Estimates, from a fitted model

ML-estimated bandgap [electronvolts]
Sn$_7$Ga$_3$Rb$_3$O$_{20}$ | 3.81
As3Ru2 | 0.68
Sr4.8Cd1.2Bi6S17 | 1.34
NdPdSb | 0.37
hexagonal Al$_{0.57}$B$_{0.43}$N [P6$_3$mc] | 6.05
Ca$_3$In$_{1.9}$Al$_{0.1}$Sb$_4$ | 0.65
Ge$_{1.07}$Te$_{0.2}$Se$_{0.8}$ | 0.79
LiPt$_{0.08}$Ru$_{0.92}$F$_6$ | 2.42
In$_{0.356}$Cu$_{3.01}$Sb$_{0.534}$As$_{0.12}$Se$_{3.98}$ | 0.56
LiSiCoS4 | 2.23
Co$_{0.97}$Mn$_{0.03}$Ta$_2$O$_{5.85}$N$_{0.1}$ | 3.05
rhombohedral GaSc$_3$O$_6$ [R$\bar{3}$] | 5.75
As2KSbSe6 | 1.49
Li$_{2.7}$Y$_{0.3}$N | 2.00
Ho$_{0.9}$Ca$_{0.1}$MnO$_3$ | 1.41
Bi$_{1.56}$Sb$_{0.44}$PrO$_4$Cl | 2.14